These notes report only estimates from a machine-learned model of what the named methods would give, not calculations or measurements. Some random noise has been added.

Density functional theory with surrogate r2SCAN+rVV10 puts the impurity-modified work of separation for Ta(110) deposited over 1.9 atoms/nm² of F on YTaO4(010) (remark: this method failed a lab check: a work of adhesion's change between two substrates) at 1.7 J/m².
Evaluating the best-site segregation energy (interface minus semiconductor interior) for Zn at an interstitial site placed at the Be-on-Ge(110) interface (remark: an idealized interface) with surrogate r2SCAN gives about -1.96 eV.
When the Cu3Se2 (relaxed from COD 9009856)/Si(110) interface with Zn at a site normally held by Si (remark: an idealized interface) is treated with surrogate r2SCAN, the segregation energy (energy change on moving the dopant from inside the semiconductor to its most stable interface site) is -1.2 eV.
For Cr_Si-N_i in zinc-blende Si0.5Ge0.5 (ordered alloy structure), the binding energy for neutral defects (positive = bound) at the surrogate HSE06 level of theory is 2.1 eV.
The short answer is that the surrogate r2SCAN energy of segregation (dopant at the optimal interface site minus dopant in the semiconductor) for an interface between VSi2 (CrSi2 type) and Ge(111) containing a single Mn interstitial (remark: an idealized interface) is -3.7 eV.
